Q: What does ML-DFT-r2SCAN give for NpRu6Ga5 in Cmmm?
A: The predicted band-gap energy is 0.00 eV.

Task: estimate the ML-r²SCAN, quasi-harmonic to first order result for yttrium arsenate in P2/c, #13.
Answer: α_V/3 at 300 K (r2SCAN) 7.5 ppm/K

Q: What does ML-r²SCAN+rVV10 give for amorphous SiC0.695 (density 2.253 g/cm³) (remark: a learned potential made the glass)?
A: The ΔE_f is 0.36 eV atom⁻¹.

Q: What does an ML model of the study of a defect (r²SCAN+rVV10, against HSE06's band edges) give for H in an interstitial position (H_i) in cesium peroxide in Immm, #71 (remark: further charges may be stable)?
A: The defect formation enthalpy at mid-gap E_F under the growth conditions most favourable to the defect is 0.66 eV.